AlZn₃Os₃F₂₁ (space group P-3, #147) by ML-r2SCAN and HSE06 => electronic polarisability 26.3 Å³ per formula unit
H₁₀C₆SeO₉ (space group P-1, #2) by ML-DFT-r2SCAN => electronic polarisability 23.3 Å³ per formula unit